Estimates, from a fitted model

ML-estimated static dielectric constant:
PbGeTeS6 is 26.2
SrEu2Ti2O8 is 44.4
Na3BiP4PbO14 is 15.7
ErIO is 11.2
Bi0.63Y0.37VO4 is 28.7
Ca3MoO6 is 18.4
SrLi6O4 is 10.1
ZnTlSeClO4 is 8.9
Na3MgCl5 is 6.0
NdH7CS2NO7.52Se0.48 (P21/c, No. 14) is 6.8
HoCoSO6 is 9.5
Ce2PrBO7 is 18.1
PbZr0.68Ti0.32O3 is 168
VI5 is 6.7
NiPdO3 is 11.0
Ca5Nb2Sb2O15 is 24.1